A machine-learned model estimated all of the following values to approximate the stated functional; they are not calculations or measurements. Some random noise has been added.

ML-predicted r2SCAN interface segregation energy (referenced to the dopant inside the semiconductor, negative if the best interface site attracts it) for an extra O atom between lattice sites at the interface between LaOs2 and Si(111) (remark: an idealized interface): -2.2 eV.
For an overlayer of Au(111) on Co-terminated CoSi(111) (FeSi type) with N at a dose of 1.1e15 cm^-2 at the buried interface (remark: this method has passed no lab check, and failed one on pairs that react), the ML-predicted r2SCAN+rVV10 relaxed separation work (lower of the values for leaving the impurity on the film or on the substrate) is 1.0 J/m2.
With ML-predicted HSE06, the binding energy Eb (energy cost of separating the pair) for neutral defects for an oxygen interstitial adjacent to a vanadium interstitial in zinc-blende Si0.5Ge0.5 (F-43m, No. 216, ordered alloy phase) is 0.7 eV.
Next is the TiN(001)-on-VB(101) (CrB type) interface carrying 4.4e14 atoms/cm² of Ti (remark: not checked against measurements), where ML-predicted r2SCAN puts the relaxed separation energy per unit area at 2.6 J/m2.
In the case of a P–Bi defect pair (PN–BiN) in beta-trisilicon tetranitride, the binding energy (positive if they attract) (between neutral defects) from ML-predicted HSE06 is 1.5 eV.
Here the binding energy (neutral pair from neutral constituents, isolated defects minus complex) for the fluorine interstitial next to iron replacing germanium in zinc-blende SiGe (an ordered alloy) is given by ML-predicted HSE06 as 1.04 eV.
When Sn(100) on VC(001) (rock salt type) with 10.4 atoms of F per square nanometre between them (remark: not checked against measurements) is treated with ML-predicted r2SCAN, the relaxed adhesion energy (work per area to split the interface, minimized over which surface keeps the impurity) is 0.5 J/m2.
